ML-r2SCAN+rVV10 predicts that CsS(101)/HoNiSb(110), coincidence cell 2 has an interface dipole of -2.52 eV.

ML-r2SCAN+rVV10 gives Zr(10-11)/K2PtS2(011) an interface dipole of 2.33 eV.

ML-r2SCAN+rVV10 predicts that MgO(100)/Sm2O2Se(01-11) has an interface dipole of -0.56 eV.

ML-r2SCAN+rVV10 gives P(010)/InSb(110) an interface dipole of 0.19 eV.

ML-r2SCAN+rVV10 predicts that P4/nmm BaHI(001) on I-42d CuInS2(110) has an interface dipole of -0.38 eV.

ML-r2SCAN+rVV10 gives RuIn3(101)/SrAl4O7(110) an interface dipole of 1.03 eV.

ML-r2SCAN+rVV10 gives CeO2(110)/MgTiO3(0001) an interface dipole of -0.39 eV.

ML-r2SCAN+rVV10 gives K2PtS2(001)/BAs(110) an interface dipole of -2.54 eV.

ML-r2SCAN+rVV10 gives Na3PaF8(110)/AlGaAs2(100) [zincblende (110)] an interface dipole of -1.92 eV.

ML-r2SCAN+rVV10 predicts that ZrSiS(001)/GaAs(110) has an interface dipole of 0.12 eV.

ML-r2SCAN+rVV10 predicts that Pd2B(110)/Hf2N2S(0001) has an interface dipole of -0.15 eV.

ML-r2SCAN+rVV10 gives Ru4Si3(010)/Y6WO12(10-11), coincidence cell 2 an interface dipole of 1.31 eV.

ML-r2SCAN+rVV10 predicts that P63/mmc Zr2InN(0001) on I-42d ZnSnSb2(110) has an interface dipole of 0.25 eV.

ML-r2SCAN+rVV10 predicts that monoclinic Al2O3(100)/KGa3(110) has an interface dipole of 0.00 eV.

ML-r2SCAN+rVV10 predicts that TaS2(0001)/MgAl2Se4(0001) has an interface dipole of 0.95 eV.

ML-r2SCAN+rVV10 predicts that KTbS2(0001)/PbSe(111) has an interface dipole of -2.99 eV.